Machine-learning estimates, not calculations

According to surrogate r2SCAN+rVV10, P63/mmc Ti2AlC(0001) on P63/mcm Zr5Si3(0001) has a work of separation W$_{sep}$ of 4.1 J/m^2. According to surrogate r2SCAN+rVV10, Cmcm TiSi2(001) on P-3m1 Ag2F(10-10) has a work of separation W$_{sep}$ of 2.2 J/m^2.